# Approximate values from a learned model

P-3m1 La2O3(0001) on P42/mnm MoO2(101); ML-r²SCAN+rVV10 (remark: this method failed a lab check); work of separation 1.88 J/m²
Au(100) grown on CaMg<sub>2</sub>N<sub>2</sub>(10-11), lattice match 4; ML-r²SCAN+rVV10 (remark: this method failed a lab check); work of separation 1.35 J/m²
HgCdTe<sub>2</sub>(100) [zincblende (110)] grown on Bi<sub>2</sub>Te<sub>3</sub>(0001); ML-r²SCAN+rVV10 (remark: this method failed a lab check); work of separation 0.22 J/m²
hexagonal GaN(10-10) grown on NaBr(100), lattice match 3; ML-r²SCAN+rVV10 (remark: this method failed a lab check); work of separation 0.55 J/m²
P63/mmc PdTe(10-10) on R-3c InBO3(10-11); ML-r²SCAN+rVV10 (remark: this method failed a lab check); work of separation 0.49 J/m²
Mg<sub>2</sub>Si(111) grown on ZnP<sub>2</sub>(001); ML-r²SCAN+rVV10 (remark: this method failed a lab check); work of separation 0.79 J/m²
SrSn(111) grown on SmSF(001); ML-r²SCAN+rVV10 (remark: this method failed a lab check); work of separation 0.77 J/m²
Pm-3m NdHg(110) on I4/m Ta21S8(110); ML-r²SCAN+rVV10 (remark: this method failed a lab check); work of separation 2.51 J/m²
CaF<sub>2</sub>(110) grown on KLaO<sub>2</sub>(10-14); ML-r²SCAN+rVV10 (remark: this method failed a lab check); work of separation 0.95 J/m²
NiS(10-11) grown on Si(111), lattice match 2; ML-r²SCAN+rVV10 (remark: this method failed a lab check); work of separation 2.17 J/m²
Er(0001) grown on KBr(100); ML-r²SCAN+rVV10 (remark: this method failed a lab check); work of separation 0.40 J/m²
TiSb<sub>2</sub>(112) grown on RbTmO<sub>2</sub>(10-14); ML-r²SCAN+rVV10 (remark: this method failed a lab check); work of separation 0.83 J/m²
SrH<sub>2</sub>(001) grown on cubic GaN(100); ML-r²SCAN+rVV10 (remark: this method failed a lab check); work of separation 2.53 J/m²
Fm-3m LiF(100) on Fm-3m NiSi2(111), fit 3; ML-r²SCAN+rVV10 (remark: this method failed a lab check); work of separation 0.41 J/m²
Bi<sub>2</sub>MoO<sub>6</sub>(100) grown on ScF<sub>3</sub>(110); ML-r²SCAN+rVV10 (remark: this method failed a lab check); work of separation 1.30 J/m²
PdS(110) grown on TiN(100); ML-r²SCAN+rVV10 (remark: this method failed a lab check); work of separation 1.37 J/m²